Estimated by a model fitted to DFT

compound & functional & remark & ideal work of separation (W_sep) [J m-2] \\
\hline
Fm-3m Pb(110) on Fm-3m LiBr(100) & ML-estimated r²SCAN+rVV10 & this method failed a lab check: work of separation & 0.3 \\